# Neural-network predictions for possibly hypothetical materials

ML-r²SCAN with hybrid band edges predicts that the 4H-SiC/amorphous B2Ba2O5 interface (remark: a learned potential made the glass; this method failed a lab check) has a conduction band offset (B2Ba2O5 minus 4H-SiC) of 0.59 eV.
ML-r²SCAN with hybrid band edges gives the 4H-SiC/amorphous PVO5 interface (remark: a learned potential made the glass; this method failed a lab check) a conduction band offset (PVO5 minus 4H-SiC) of 0.89 eV.
ML-r²SCAN with hybrid band edges predicts that the GaN/amorphous TiN0.52O1.22 interface (remark: a learned potential made the glass; this method failed a lab check) has a conduction band offset (Ti1O1.22N0.52 minus GaN) of 0.08 eV.
ML-r²SCAN with hybrid band edges predicts that the 4H-SiC/amorphous Hf0.7Er0.3O1.85 interface (remark: a learned potential made the glass; this method failed a lab check; 4f levels left out) has a conduction band offset (Hf0.7Er0.3O1.85 minus 4H-SiC) of 0.68 eV.